# Predictions of a model fitted to DFT for materials that may not exist

Task: estimate the ML-r2SCAN result for CaReOs3Si4 (space group P-1).
Answer: formation energy -0.46 eV per atom

Q: What does ML-r²SCAN+rVV10 give for Y2MnSbO7(20-1) (space group C2/m) (from the bulk band edges)?
A: The ionization potential is 5.71 eV.

Q: What does ML-r2SCAN give for GaAsO4 (space group C2/m)?
A: The total (electronic + ionic) dielectric constant is 10.4.

Q: What does ML-r²SCAN+rVV10 give for amorphous indium zinc tungsten tin oxide (Zn/(In+Zn+W+Sn) = 0.3, W/(In+Zn+W+Sn) = 0.26, Sn/(In+Zn+W+Sn) = 0.1) (remark: a learned potential made the glass)?
A: The elastic modulus (E) is 82 GPa.

Q: What does ML-HSE06 give for RbMnBr3 (space group Pna2_1)?
A: The ε∞ is 3.13.

Q: What does ML-r²SCAN+rVV10, without spin-orbit coupling, averaged at 300 K, over all directions give for RbLaS2 (space group R-3m)?
A: The average hole effective mass is 1.58 m_e.

Q: What does ML-HSE06 + SOC give for the InxGa1−xAs (x = 0.1875)/ZnS1−xTex (x = 0.75) interface grown on InP(001) (remark: this method failed a lab check)?
A: The valence band offset (In0.1875Ga0.8125As relative to ZnS0.25Te0.75) is 0.27 eV.

Q: What does ML-r2SCAN give for YCuSnSe3 (space group Cmcm) (remark: without LO-TO splitting)?
A: The highest phonon wavenumber at q = 0 (without LO–TO splitting) is 203 cm^-1.

Q: What does ML-r2SCAN give for MgV4Zn8AgRh2 (space group Cmm2)?
A: The predicted band-gap energy is 0.00 eV.

Task: estimate the ML-r2SCAN result for Co2BaAl (space group P4/mmm).
Answer: Drude plasma energy ħΩ_p 3.34 eV

Task: estimate the ML-r2SCAN result for neutral v_V in SrCuV2O7 (space group Pnma) (μ_V at the V-rich limit).
Answer: formation energy 11.44 eV

Task: estimate the ML-r2SCAN result for TbAl3Fe3Cu3Si(001) (space group P4mm).
Answer: work function Φ 2.93 eV

Task: estimate the ML-r²SCAN+rVV10 result for W3Te2Se4(001) (space group Cmcm).
Answer: surface energy γ 0.17 J/m²

Q: What does ML-r²SCAN+rVV10 with HSE06 band edges give for Cmcm zirconium disilicide (021) on top of I4/mmm lanthanum oxytelluride (101) (remark: this method failed a lab check)?
A: The φBn is 2.44 eV.

Q: What does ML-r2SCAN give for MgZr2Cr4Se11 (space group Pm)?
A: The intrinsic resistivity at 300 K is 129 uOhm cm.

Q: What does ML-r²SCAN+rVV10 give for C14F22Si2Sn (space group Cmcm)?
A: The predicted band-gap energy is 3.69 eV.